Machine-learning estimates, not calculations

[ML-estimated HSE06] o-HfO2 (space group Pca21), single B atom replacing Hf immediately neighbouring the Ta_Hf substitutional defect: binding energy (positive if they attract) (B_Hf(+1) + Ta_Hf(+1) → B_Hf–Ta_Hf(+2)) = 0.32 eV